{"compound": "CCr2V", "space_group": "P63/mmc, No. 194", "method": "ML-DFT-r2SCAN", "isochoric specific heat at 298 K [J/(g K)]": 0.466}
{"compound": "As2S3", "space_group": "Pnma", "system": "(201) surface, from the bulk band edges", "method": "ML-DFT-HSE06", "electron affinity [eV]": 4.22}